Approximate values from a learned model for possibly hypothetical materials:

formula; symmetry; system; theory; remark; result
CaMg2(GeS3)3; Cc; -; ML-r2SCAN; -; E_form -1.0 eV per atom
ordered BrIn0.5Ga0.5O2; P-3m1; 300 K; ML-r2SCAN; -; lattice thermal conductivity κ_pure of isotopically pure material 9 W m-1 K-1
Sc9Zn3O2; P-3m1; neutral vacancy on the O sublattice, O-rich; ML-r2SCAN; -; formation enthalpy 6.7 eV
ZnTe/InxAl1−xSb (x = 0.125) interface, strained to GaSb (001); -; -; ML-HSE06 + spin-orbit coupling; this method failed a lab check; barrier height for electrons going from the first layer to the second layer -0.1 eV
film of crystalline Os3Ru on amorphous Al2O3; -; -; ML-r2SCAN; "a learned potential made the glass; this method failed a lab check"; EWF 4.9 eV
Y3Cu4Ge2P2; Immm; -; ML-r2SCAN; -; ħω_p 3.1 eV
FeRh6Sn; P3m1; -; ML-r2SCAN; -; shear modulus G 97 GPa
RhTe contact on CdZnTe2(110); -; -; ML-r2SCAN; -; interfacial energy γ 0.5 J m-2
Tl2PdSnSe4; I4/mcm; V_Pd migration, ion charge: 1, path: the easiest; ML-HSE06 on a learned potential's paths; -; migration barrier E_m 1.2 eV
NaDyTi2O6; Pmc21; -; ML-r²SCAN+U, with HSE06's ε∞; -; static dielectric constant κ 52
K3La3ZrS8; R-3m; temperature: 300; ML-r²SCAN+rVV10; -; Tr(κ_L)/3 of the isotopically pure material at 300 K (BTE, r2SCAN functional) 2.2 W m-1 K-1
Ba2Ga3Si (10-13); P-6m2; -; ML-r2SCAN; -; vacuum work function 3.0 eV